{"compound": "Au₆MnO₈(100) slab", "space_group": "Fm3̄m, No. 225", "method": "ML-r²SCAN", "surface energy [J m⁻²]": 0.58}